compound & space group & case & method & remark & result \\
\hline
Al1 O8 P1 Re2 & P2$_1$/c, #14 & - & ML-r2SCAN+U+rVV10 & - & ΔE$_f$ -2.23 eV atom⁻¹ \\
LaAl0.5In0.5O3/KTaO3 on GdScO3(001) & - & - & an ML model of a dielectric-dependent hybrid with spin–orbit coupling & this method failed a lab check & valence band discontinuity ΔE$_v$ (positive if higher in LaAl$_{0.5}$In$_{0.5}$O$_3$) 0.05 eV \\
Ta4VOs3 & Pmmm & - & ML-DFT (r2SCAN) & - & bulk modulus 282 GPa \\
F2 Mn2 O1 Se2 Sn2(102) surface & I4/mmm, #139 & from the bulk band edges & ML-DFT (r2SCAN) & - & ionization potential (IP) 4.45 eV \\
IrSn on amorphous Al2O3 & - & - & ML-DFT (r2SCAN) & a learned potential made the glass; this method failed a lab check & WF_eff 4.38 eV \\
Sr$_{0.5}$Pb$_{0.5}$Zr$_{0.75}$Ti$_{0.25}$O$_3$–KNbO$_3$ heterointerface on GdScO$_3$(001) & - & - & an ML model of a dielectric-dependent hybrid with spin–orbit coupling & this method failed a lab check & valence band discontinuity ΔE$_v$ (positive if higher in Sr$_{0.5}$Pb$_{0.5}$Zr$_{0.75}$Ti$_{0.25}$O$_3$) 0.95 eV \\
CrNi9Sb2 & P4/mmm & (113) surface & an ML model of the study of adsorption in HSE06 (starting from r2SCAN's structures) & - & ΔE_F* (HSE06) -0.77 eV \\
B1 S1 & R3m, #160 & V$_{\mathrm{B}}$ migration, ion charge: 2, path: the easiest & ML-HSE06 on a learned potential's paths & - & E$_{mig}$ 1.81 eV \\
Mn1 Si2 V1 & Pnma, #62 & - & ML-DFT (r2SCAN) & - & ħω_p 1.77 eV \\
Ni on top of ZnTe(110) & - & - & ML-DFT (r2SCAN) & - & specific interface energy γ$_i$ 1.33 J/m² \\
a-Si$_{16.6}$Hf$_{10.4}$La$_{7.6}$O$_{65.4}$ & - & - & ML-DFT (r2SCAN) & a learned potential made the glass & dielectric constant κ (static) 11.6 \\
AlPd3Pt3 & Imm2 & (112) surface & an ML model of the study of adsorption in HSE06+D4 (starting from r2SCAN's structures) & - & ΔE$_{ads}$ of S (HSE06-D4) -1.92 eV \\
amorphous (SiO2)0.667(MgO)0.222(Al2O3)0.067(La2O3)0.044 & - & - & ML-DFT (r2SCAN) & a learned potential made the glass & per-atom formation energy -3.02 eV atom⁻¹ \\
chalcopyrite AgGaTe$_2$(103)/hexagonal MoSe$_2$(0001) interface & - & - & ML-r2SCAN+rVV10 & this method failed a lab check & work of separation 0.21 J/m² \\
Ca4AsCl5 & C2/m & - & ML-DFT (r2SCAN) & - & G-modulus 15.0 GPa \\
amorphous Ti6Te94 & - & - & ML-DFT (r2SCAN) & a learned potential made the glass & dielectric constant κ (static) 37.9 \\
a-InGeTe (atomic ratio In:Ge:Te = 13:24:63) & - & - & ML-r2SCAN+rVV10 & a learned potential made the glass & mass density (ρ) 5.58 g/cm3 \\
a-TiAsTeO (atomic ratio Ti:As:Te:O = 16:15:31:38) & - & - & ML-r2SCAN with HSE06's shift & a learned potential made the glass; this method failed a lab check & estimated Tauc gap 1.75 eV \\
cubic SrCl$_2$(111)/tetragonal Zn$_3$P$_2$(001) interface & - & - & ML-r2SCAN+rVV10 & this method failed a lab check & work of separation 0.39 J/m² \\
Co3 Ga5 & P$\bar{4}$n2, #118 & - & ML-DFT (r2SCAN) & - & bulk modulus 139 GPa \\
Ca1 In1 La2 N1 & P4/mmm, #123 & - & ML-DFT (r2SCAN) & - & ħω_p 1.60 eV \\
BaYSb2 & P21/c & - & ML-r2SCAN, from the Fermi surface & - & average plasma frequency ω$_p$ 1.51 eV \\
Hf6 O1(10$\bar{1}$) surface & C2/c, #15 & - & ML-DFT (r2SCAN) & - & specific surface energy 2.17 J/m² \\
Ag(111) on Sc-ended ScB2(11−21) (aluminium diboride structure) & - & - & ML-r2SCAN+rVV10 & this method failed a lab check & work of separation 1.88 J/m² \\
ErPBN & P4/nmm & - & ML-DFT (r2SCAN) & 4f levels left out & estimated E$_g$ 0.08 eV \\
SrHfO$_3$–KTaO$_3$ heterointerface on NdGaO$_3$(001) & - & - & an ML model of a dielectric-dependent hybrid with spin–orbit coupling & this method failed a lab check & valence band discontinuity ΔE$_v$ (positive if higher in SrHfO$_3$) 0.00 eV \\
InP–In$_{0.5}$Al$_{0.4375}$Ga$_{0.0625}$As$_{0.875}$Sb$_{0.125}$ heterointerface on InP(001) & - & - & ML-HSE06 with spin–orbit coupling & this method failed a lab check & conduction band discontinuity ΔE$_c$ (positive if higher in In$_{0.5}$Al$_{0.4375}$Ga$_{0.0625}$As$_{0.875}$Sb$_{0.125}$) 0.13 eV \\
1L-h-BN/Ca$_2$N interface & - & - & ML-r2SCAN+rVV10 with HSE06 band edges & this method failed a lab check & Schottky barrier height for electrons 1.95 eV \\
Ge4 Hf1 Sc2 Se9(100) surface & P$\bar{1}$, #2 & - & ML-DFT (r2SCAN) & - & ionization potential (IP) 5.27 eV \\
InAs–AlSb$_{0.25}$As$_{0.75}$ heterointerface on InP(001) & - & - & ML-HSE06 with spin–orbit coupling & this method failed a lab check & valence band discontinuity ΔE$_v$ (positive if higher in InAs) 0.30 eV \\
As3 O11 Ru1 Si1 & P2/m, #10 & V$_{\mathrm{Ru}}^{×}$, Ru-rich & ML-DFT (r2SCAN) & - & defect formation energy 3.82 eV \\
F-43m TiNiSn(100) on F-43m InP(100) & - & - & ML-r2SCAN+rVV10 with HSE06 band edges & - & valence band discontinuity ΔE$_v$ (positive if higher in TiNiSn) 0.42 eV \\